A machine-learned model estimated all of the following values to approximate the stated functional; they are not calculations or measurements. Some random noise has been added.

The value we adopt for the ML-estimated HSE06 binding energy of the Ca-on-Al substitution and the Ta-on-Al substitution in adjacent positions in the α-Al2O3 lattice (remark: all defects neutral) is 6.7 eV.
ML-estimated r2SCAN | the Ir(111)/ReB2(10-10) (rhenium diboride structure) junction incorporating 4.6e14 atoms/cm² of H (remark: not checked against measurements) | interfacial work of separation (both surfaces relaxed, impurity retained by the one that binds it more strongly) | about 3.13 J/m2
Note on Cu(111) bonded to MoSi-ended A15-type Mo3Si(001) with a sheet density of 4.2e14 Cl atoms per cm² in between (remark: not checked against measurements): work of separation after relaxation with ML-estimated r2SCAN is 0.3 J/m2.
For the dopant segregation energy (best interface site relative to the semiconductor interior, negative if the interface is preferred) of In on a host lattice site in the interfacial region of YSn3/Ge(001) (remark: an idealized interface), ML-estimated r2SCAN yields about -1.19 eV.
The ML-estimated HSE06 data give the sequential binding energy (energy with which the preformed neutral cluster holds one further neutral interstitial) for a single Ag interstitial trapped by the Ge4V complex in silicon as 4.03 eV.
If ML-estimated HSE06 is used for substitutional Co on the Ga site with the Y-on-Ga substitution as its nearest neighbour in zinc-blende GaAs (remark: all defects neutral), the resulting binding energy is 0.5 eV.
If you need the segregation energy for an extra F atom between lattice sites at the SiGe(001) face beneath a layer of amorphous Dy0.9Si0.1O1.55 (remark: an idealized interface; a learned potential made the glass), ML-estimated r2SCAN gives -3.24 eV.
Within ML-estimated HSE06, the binding energy (separated minus paired, all defects neutral) for a single Zr atom replacing Si and As at a site normally held by Si on neighbouring sites in Si comes to 1.2 eV.
